Calculated results with some random noise added

{"formula": "monoclinic HfO2", "sg": "P21/c", "case": "Ca on Hf's site next to Ta on Hf's site", "xc": "approximate HSE06", "remark": "the host may rearrange around Ca_Hf–Ta_Hf(+1)", "transition level above valence band (+1/-1) [eV]": 0.94}
{"formula": "HfZrO4", "sg": "Pc", "case": "substitutional W on the Hf site as a nearest neighbour of Sr at a site normally held by Hf, an ordered alloy", "xc": "approximate HSE06", "energy lowering upon pairing, Sr_Hf(-2) + W_Hf(+2) → Sr_Hf–W_Hf(0) [eV]": 0.75}
{"formula": "HfSiO4", "sg": "I41/amd", "case": "vacancy of O next to a vacancy of O", "xc": "approximate HSE06", "energy lowering upon pairing, v_O(-2) + v_O(-1) → v_O–v_O(-3) [eV]": 0.2}
{"formula": "wurtzite AlN", "sg": "P63mc", "case": "Zr_Al-N_i complex", "xc": "approximate HSE06", "binding energy of the pair in charge state -2 [eV]": 2.53}
{"formula": "C", "sg": "Fd-3m", "case": "substitutional Be on the C sublattice next to a N_C substitution", "xc": "approximate HSE06", "binding energy (positive if they attract) (Fermi level at the valence band's top) [eV]": 2.42}
{"formula": "wurtzite ZnO", "case": "In on Zn's site next to Na on Zn's site", "xc": "approximate HSE06", "remark": "a level of Na_Zn may be missing", "binding energy for E_F pinned at the valence band's top [eV]": 0.36}
{"formula": "In2O3", "case": "interstitial B, q = +3, bixbyite", "xc": "approximate r2SCAN", "activation energy for migration (in all three dimensions) [eV]": 2.38}
{"formula": "zinc-blende SiGe", "sg": "F-43m", "case": "substitutional As on the Si site with H at an interstitial site as its nearest neighbour, an ordered alloy", "xc": "approximate HSE06", "remark": "As_Si–H_i can rearrange into a lower defect", "binding energy (positive if they attract) (As_Si(+1) + H_i(+1) → As_Si–H_i(+2)) [eV]": -0.47}
{"formula": "SiC", "sg": "F-43m", "case": "migration of interstitial phosphorus, 3C, charge +1, unpaired electrons: 2", "xc": "approximate HSE06", "remark": "If the spin changes on the way, to 0 unpaired electrons, the barrier in HSE06 could be as low as 2.20 eV", "rate-limiting migration barrier (in all three dimensions) [eV]": 2.14}
{"formula": "diamond cubic Si", "sg": "Fd-3m", "case": "Sn at a site normally held by Si and B on the Si sublattice on neighbouring sites", "xc": "approximate HSE06", "charge-neutral pair binding energy [eV]": 0.3}
{"formula": "bulk 2H-WSe2", "case": "vacant W site paired with a H interstitial", "xc": "approximate HSE06", "remark": "at or just beyond a band edge in HSE06", "transition level below conduction band (-2/-3) [eV]": 0.2}
{"formula": "zinc-blende BAs", "case": "Ni_int in the 0 charge state", "xc": "approximate HSE06", "migration barrier (in all three dimensions) [eV]": 0.84}
{"formula": "monoclinic ZrO2", "sg": "P21/c", "case": "Cl on O's site next to Nb on Zr's site", "xc": "approximate HSE06", "reaction energy gain for Cl_O(-1) + Nb_Zr(-1) → Cl_O–Nb_Zr(-2) [eV]": 0.43}
{"formula": "rutile GeO2", "case": "first-neighbour pair formed by a single Sb atom replacing Ge and a vacancy left by a missing O atom", "xc": "approximate HSE06", "binding energy evaluated at mid-gap [eV]": 0.01}
{"formula": "fluorite CaF2", "case": "La at a site normally held by Ca in the first coordination shell of a single Ca vacancy", "xc": "approximate HSE06", "remark": "the host may rearrange around La_Ca–v_Ca(+2); a lower state of La_Ca–v_Ca(+2) may be missing; the host may rearrange around v_Ca(+1); a lower state of v_Ca(+1) may be missing", "defect-pair binding energy for La_Ca(+1) + v_Ca(+1) → La_Ca–v_Ca(+2) [eV]": -0.15}
{"formula": "β-Ga2O3", "case": "one C atom in place of a host O atom as a nearest neighbour of one H atom in an interstitial position", "xc": "approximate HSE06", "thermodynamic charge transition level (+1/-1) from the valence band [eV]": 2.64}
{"formula": "zinc-blende InP", "sg": "F-43m", "case": "O_P-V_P complex", "xc": "approximate HSE06", "remark": "the host may rearrange around O_P–v_P(0)", "binding energy of the complex formed via O_P(+1) + v_P(-1) → O_P–v_P(0) [eV]": 0.91}
{"formula": "zinc-blende GaAs", "case": "substitutional Zn on the Ga sublattice next to a H_i interstitial", "xc": "approximate HSE06", "binding energy of the pair in charge state 0 [eV]": 0.67}
{"formula": "rock-salt MgO", "case": "missing oxygen atom beside a Li_Mg substitution", "xc": "approximate HSE06", "binding energy at E_F = the conduction band's bottom [eV]": -0.05}
{"formula": "α-quartz SiO2", "case": "Hf replacing a Si atom next to N substituting for O", "xc": "approximate HSE06", "binding energy (positive if they attract) (Hf_Si(0) + N_O(+1) → Hf_Si–N_O(+1)) [eV]": 0.2}
{"formula": "cubic AlAs", "case": "Si atom occupying an Al site", "xc": "approximate HSE06", "remark": "at or just beyond a band edge in HSE06", "+1/-1 ionization level above the VBM [eV]": 2.32}
{"formula": "β-Si3N4", "sg": "P63/m", "case": "Hf_Si substitutional defect with one Hf atom in place of a host Si atom as its nearest neighbour", "xc": "approximate HSE06", "remark": "some electrons of Hf_Si–Hf_Si(-3) may be the host's own", "ε(-2/-3) above the valence band maximum [eV]": 5.94}
{"formula": "hexagonal La2O3", "case": "nearest-neighbor pair of a H atom at an interstitial site and a vacant O site", "xc": "approximate HSE06", "remark": "a level of v_O(-1) may be missing", "binding energy associated with v_O(-1) + H_i(-1) → v_O–H_i(-2) [eV]": 0.35}
{"formula": "anatase (TiO2)", "case": "one Nb atom in place of a host Ti atom adjacent to one Al atom in place of a host Ti atom", "xc": "approximate HSE06", "neutral complex dissociation energy [eV]": 2.87}
{"formula": "ZnSe", "sg": "F-43m", "case": "Ar on interstitial sites carrying total charge 0, zinc-blende", "xc": "approximate HSE06", "long-range migration barrier (in all three dimensions) [eV]": 0.64}
{"formula": "Al2O3", "case": "Ar_i [0], corundum", "xc": "approximate r2SCAN", "remark": "The lowest form's or the saddle's largest moves, in the smaller cell and then in HSE06, add up to over 0.8 Å, so HSE06's value is less sure", "energy barrier for diffusion (excluding formation) (within the (0 0 1) plane) [eV]": 1.36}
{"formula": "2H-WS2", "case": "complex of Cl on the S site and Cl on the S site", "xc": "approximate HSE06", "energy lowering upon pairing, Cl_S(0) + Cl_S(+1) → Cl_S–Cl_S(+1) [eV]": -0.1}
{"formula": "ZnS", "sg": "F-43m", "case": "vacancy-mediated N diffusion, zinc-blende, on S's site, paired with a vacancy of S, charge -1", "xc": "approximate r2SCAN", "remark": "The lowest form's or the saddle's largest moves, in the smaller cell and then in HSE06, add up to over 0.8 Å, so HSE06's value is less sure", "migration energy (in all three dimensions) [eV]": 3.44}